The (012) facet of As4HfSb4Ta (space group P212121) was studied in ML-r²SCAN+rVV10, where its surface energy σ equals 0.8 J m⁻².